- Sr3Ga on amorphous SiO2: ML-DFT-r2SCAN (remark: a learned potential made the glass) rigid work of separation 2.8 J/m^2
- Pt$_3$Ru/a-SiO$_2$ stack: ML-DFT-r2SCAN (remark: a learned potential made the glass) rigid work of separation 0.5 J/m^2
- Mg$_3$Al/a-Al$_2$O$_3$ stack, with 2 O/nm² at the interface: ML-DFT-r2SCAN (remark: a learned potential made the glass) rigid work of separation 2.2 J/m^2
- largely disordered Ru$_3$Pt/a-Al$_2$O$_3$ stack, with 4.5 O/nm² at the interface: ML-DFT-r2SCAN (remark: a learned potential made the glass) rigid work of separation 1.6 J/m^2
- Os3V on amorphous HfSiO4 with 2 O/nm² between them: ML-DFT-r2SCAN (remark: a learned potential made the glass) rigid work of separation 1.4 J/m^2
- crystalline V$_3$Mo/a-ZrO$_2$ stack: ML-DFT-r2SCAN (remark: a learned potential made the glass) rigid work of separation 3.7 J/m^2
- IrW/a-SiO$_2$ stack: ML-DFT-r2SCAN (remark: a learned potential made the glass) rigid work of separation 1.2 J/m^2
- RuTl/a-HfO$_2$ stack: ML-DFT-r2SCAN (remark: a learned potential made the glass) rigid work of separation 0.3 J/m^2